crystal & functional & remark & result \\
\hline
interface of Zn$_{0.75}$Mg$_{0.25}$Se$_{0.375}$Te$_{0.625}$ with In$_{0.75}$Al$_{0.25}$As$_{0.9375}$P$_{0.0625}$ on a (001) InP substrate & ML-HSE06 + spin-orbit coupling & this method failed a lab check & valence band offset E$_v$(Zn$_{0.75}$Mg$_{0.25}$Se$_{0.375}$Te$_{0.625}$) − E$_v$(In$_{0.75}$Al$_{0.25}$As$_{0.9375}$P$_{0.0625}$) -0.24 eV \\
interface of Si$_{0.625}$Ge$_{0.3125}$Sn$_{0.0625}$ with GaAs$_{1-x}$P$_x$ (x = 0.125) on a (001) Ge substrate & ML-HSE06 + spin-orbit coupling & this method failed a lab check & valence band offset E$_v$(Si$_{0.625}$Ge$_{0.3125}$Sn$_{0.0625}$) − E$_v$(GaAs$_{0.875}$P$_{0.125}$) 0.19 eV \\
interface of Hg$_{0.3125}$Mg$_{0.6875}$Se$_{0.75}$Te$_{0.25}$ with GaP$_{1-x}$Sb$_x$ (x = 0.75) on a (001) ZnTe substrate & ML-HSE06 + spin-orbit coupling & this method failed a lab check & valence band offset E$_v$(Hg$_{0.3125}$Mg$_{0.6875}$Se$_{0.75}$Te$_{0.25}$) − E$_v$(GaP$_{0.25}$Sb$_{0.75}$) -1.26 eV \\
interface of indium arsenide with Al$_{0.625}$Ga$_{0.375}$As$_{0.125}$Sb$_{0.875}$ on a (110) InAs substrate & ML-HSE06 + spin-orbit coupling & this method failed a lab check & valence band offset E$_v$(InAs) − E$_v$(Al$_{0.625}$Ga$_{0.375}$As$_{0.125}$Sb$_{0.875}$) -0.32 eV \\
interface of gallium arsenide with In$_{0.25}$Al$_{0.75}$As$_{0.875}$Sb$_{0.125}$ on a (001) In$_{0.25}$Ga$_{0.75}$As substrate & ML-HSE06 + spin-orbit coupling & this method failed a lab check & valence band offset E$_v$(GaAs) − E$_v$(In$_{0.25}$Al$_{0.75}$As$_{0.875}$Sb$_{0.125}$) 0.22 eV \\
interface of In$_x$Ga$_{1-x}$As (x = 0.625) with In$_x$Al$_{1-x}$P (x = 0.25) on a (001) InP substrate & ML-HSE06 + spin-orbit coupling & this method failed a lab check & valence band offset E$_v$(In$_{0.625}$Ga$_{0.375}$As) − E$_v$(In$_{0.25}$Al$_{0.75}$P) 0.58 eV \\
interface of germanium with Al$_x$Ga$_{1-x}$As (x = 0.1875) on a (001) Si$_{0.25}$Ge$_{0.75}$ substrate & ML-HSE06 + spin-orbit coupling & this method failed a lab check & valence band offset E$_v$(Ge) − E$_v$(Al$_{0.1875}$Ga$_{0.8125}$As) 0.70 eV \\
Ge/In0.75Al0.25P on GaAs(001) & ML-HSE06 + spin-orbit coupling & this method failed a lab check & valence band offset E$_v$(Ge) − E$_v$(In$_{0.75}$Al$_{0.25}$P) 1.03 eV \\
interface of cadmium selenide with Zn$_{0.25}$Cd$_{0.75}$Se$_{0.875}$Te$_{0.125}$ on a (001) CdSe$_{0.6875}$Te$_{0.3125}$ substrate & ML-HSE06 + spin-orbit coupling & this method failed a lab check & valence band offset E$_v$(CdSe) − E$_v$(Zn$_{0.25}$Cd$_{0.75}$Se$_{0.875}$Te$_{0.125}$) -0.19 eV \\
interface of Mg$_x$Zn$_{1-x}$O (x = 0.375) with Mg$_{0.125}$Cd$_{0.0625}$Zn$_{0.8125}$O on a (0001) Al$_{0.4375}$Ga$_{0.5625}$N substrate & ML-HSE06 + spin-orbit coupling & this method failed a lab check & valence band offset E$_v$(Mg$_{0.375}$Zn$_{0.625}$O) − E$_v$(Mg$_{0.125}$Cd$_{0.0625}$Zn$_{0.8125}$O) -0.27 eV \\
interface of Al$_x$Ga$_{1-x}$N (x = 0.5625) with In$_x$Ga$_{1-x}$N (x = 0.1875) on a (10$\bar{1}$0) ZnO substrate & ML-HSE06 + spin-orbit coupling & this method failed a lab check & valence band offset E$_v$(Al$_{0.5625}$Ga$_{0.4375}$N) − E$_v$(In$_{0.1875}$Ga$_{0.8125}$N) -0.42 eV \\
interface of gallium phosphide with Al$_{0.875}$Ga$_{0.125}$P$_{0.625}$Sb$_{0.375}$ on a (001) GaAs substrate & ML-HSE06 + spin-orbit coupling & this method failed a lab check & valence band offset E$_v$(GaP) − E$_v$(Al$_{0.875}$Ga$_{0.125}$P$_{0.625}$Sb$_{0.375}$) -0.28 eV \\
interface of gallium arsenide with Al$_x$Ga$_{1-x}$P (x = 0.25) on a (001) AlP substrate & ML-HSE06 + spin-orbit coupling & this method failed a lab check & valence band offset E$_v$(GaAs) − E$_v$(Al$_{0.25}$Ga$_{0.75}$P) 0.85 eV \\
interface of GaAs$_{1-x}$P$_x$ (x = 0.75) with Al$_x$Ga$_{1-x}$As (x = 0.4375) on a (001) Si$_{0.25}$Ge$_{0.75}$ substrate & ML-HSE06 + spin-orbit coupling & this method failed a lab check & valence band offset E$_v$(GaAs$_{0.25}$P$_{0.75}$) − E$_v$(Al$_{0.4375}$Ga$_{0.5625}$As) 0.01 eV \\
interface of In$_{0.1875}$Al$_{0.625}$Ga$_{0.1875}$N with aluminum nitride on a (0001) GaN substrate & ML-HSE06 + spin-orbit coupling & this method failed a lab check & valence band offset E$_v$(In$_{0.1875}$Al$_{0.625}$Ga$_{0.1875}$N) − E$_v$(AlN) 0.28 eV \\
interface of In$_{0.3125}$Al$_{0.375}$Ga$_{0.3125}$As with In$_{0.0625}$Al$_{0.6875}$Ga$_{0.25}$As$_{0.1875}$Sb$_{0.8125}$ on a (001) GaAs substrate & ML-HSE06 + spin-orbit coupling & this method failed a lab check & valence band offset E$_v$(In$_{0.3125}$Al$_{0.375}$Ga$_{0.3125}$As) − E$_v$(In$_{0.0625}$Al$_{0.6875}$Ga$_{0.25}$As$_{0.1875}$Sb$_{0.8125}$) -0.82 eV \\
interface of indium antimonide with indium arsenide on a (001) InAs substrate & ML-HSE06 + spin-orbit coupling & this method failed a lab check & valence band offset E$_v$(InSb) − E$_v$(InAs) 0.94 eV \\
interface of In$_{0.5}$Al$_{0.0625}$Ga$_{0.4375}$As with Hg$_{0.25}$Mg$_{0.75}$S$_{0.875}$Te$_{0.125}$ on a (001) InP substrate & ML-HSE06 + spin-orbit coupling & this method failed a lab check & valence band offset E$_v$(In$_{0.5}$Al$_{0.0625}$Ga$_{0.4375}$As) − E$_v$(Hg$_{0.25}$Mg$_{0.75}$S$_{0.875}$Te$_{0.125}$) 1.14 eV \\
Ga0.1875Al0.8125Sb/AlAs0.5Sb0.5 on InP(001) & ML-HSE06 + spin-orbit coupling & this method failed a lab check & valence band offset E$_v$(Ga$_{0.1875}$Al$_{0.8125}$Sb) − E$_v$(AlAs$_{0.5}$Sb$_{0.5}$) 0.60 eV \\
interface of CdSe$_{1-x}$Te$_x$ (x = 0.9375) with Cd$_x$Mg$_{1-x}$Te (x = 0.125) on a (110) InSb substrate & ML-HSE06 + spin-orbit coupling & this method failed a lab check & valence band offset E$_v$(CdSe$_{0.0625}$Te$_{0.9375}$) − E$_v$(Cd$_{0.125}$Mg$_{0.875}$Te) 0.57 eV \\
CdS/Al0.3125Ga0.6875As on In0.125Ga0.875As(001) & ML-HSE06 + spin-orbit coupling & this method failed a lab check & valence band offset E$_v$(CdS) − E$_v$(Al$_{0.3125}$Ga$_{0.6875}$As) -1.25 eV \\
interface of gallium nitride with In$_x$Al$_{1-x}$N (x = 0.1875) on a (10$\bar{1}$0) In$_{0.125}$Al$_{0.875}$N substrate & ML-HSE06 + spin-orbit coupling & this method failed a lab check & valence band offset E$_v$(GaN) − E$_v$(In$_{0.1875}$Al$_{0.8125}$N) 0.34 eV \\
interface of Al$_{0.375}$Ga$_{0.625}$P$_{0.6875}$Sb$_{0.3125}$ with germanium on a (001) GaAs substrate & ML-HSE06 + spin-orbit coupling & this method failed a lab check & valence band offset E$_v$(Al$_{0.375}$Ga$_{0.625}$P$_{0.6875}$Sb$_{0.3125}$) − E$_v$(Ge) -0.58 eV \\
interface of Hg$_x$Cd$_{1-x}$Te (x = 0.4375) with In$_x$Al$_{1-x}$Sb (x = 0.5) on a (001) GaSb substrate & ML-HSE06 + spin-orbit coupling & this method failed a lab check & valence band offset E$_v$(Hg$_{0.4375}$Cd$_{0.5625}$Te) − E$_v$(In$_{0.5}$Al$_{0.5}$Sb) -0.17 eV \\
interface of Al$_x$Ga$_{1-x}$N (x = 0.9375) with Mg$_x$Zn$_{1-x}$O (x = 0.0625) on a (10$\bar{1}$0) ZnO substrate & ML-HSE06 + spin-orbit coupling & this method failed a lab check & valence band offset E$_v$(Al$_{0.9375}$Ga$_{0.0625}$N) − E$_v$(Mg$_{0.0625}$Zn$_{0.9375}$O) -0.43 eV \\
interface of In$_{0.3125}$Ga$_{0.6875}$As$_{0.8125}$Sb$_{0.1875}$ with InAs$_{1-x}$P$_x$ (x = 0.5) on a (001) InP substrate & ML-HSE06 + spin-orbit coupling & this method failed a lab check & valence band offset E$_v$(In$_{0.3125}$Ga$_{0.6875}$As$_{0.8125}$Sb$_{0.1875}$) − E$_v$(InAs$_{0.5}$P$_{0.5}$) 0.34 eV \\
interface of indium phosphide with Zn$_x$Mg$_{1-x}$Se (x = 0.3125) on a (001) GaSb substrate & ML-HSE06 + spin-orbit coupling & this method failed a lab check & valence band offset E$_v$(InP) − E$_v$(Zn$_{0.3125}$Mg$_{0.6875}$Se) 0.97 eV \\
GaAs0.5625Sb0.4375/InAs0.125P0.875 on GaP0.25Sb0.75(110) & ML-HSE06 + spin-orbit coupling & this method failed a lab check & valence band offset E$_v$(GaAs$_{0.5625}$Sb$_{0.4375}$) − E$_v$(InAs$_{0.125}$P$_{0.875}$) 0.73 eV \\
interface of germanium with Si$_{0.3125}$Ge$_{0.65625}$Sn$_{0.03125}$ on a (001) Si substrate & ML-HSE06 + spin-orbit coupling & this method failed a lab check & valence band offset E$_v$(Ge) − E$_v$(Si$_{0.3125}$Ge$_{0.65625}$Sn$_{0.03125}$) 0.25 eV \\
Ge0.875Sn0.125/Al0.0625Ga0.9375As0.8125P0.1875 on Si0.5Ge0.5(001) & ML-HSE06 + spin-orbit coupling & this method failed a lab check & valence band offset E$_v$(Ge$_{0.875}$Sn$_{0.125}$) − E$_v$(Al$_{0.0625}$Ga$_{0.9375}$As$_{0.8125}$P$_{0.1875}$) 0.99 eV \\
interface of Al$_x$Ga$_{1-x}$As (x = 0.1875) with silver on a (001) Si$_{0.71875}$Ge$_{0.28125}$ substrate & ML-HSE06 + spin-orbit coupling & this method failed a lab check & valence band offset E$_v$(Al$_{0.1875}$Ga$_{0.8125}$As) − E$_v$(Ag) 0.15 eV \\
interface of Mg$_x$Zn$_{1-x}$O (x = 0.1875) with Al$_x$Ga$_{1-x}$N (x = 0.25) on a (0001) AlN substrate & ML-HSE06 + spin-orbit coupling & this method failed a lab check & valence band offset E$_v$(Mg$_{0.1875}$Zn$_{0.8125}$O) − E$_v$(Al$_{0.25}$Ga$_{0.75}$N) 0.15 eV \\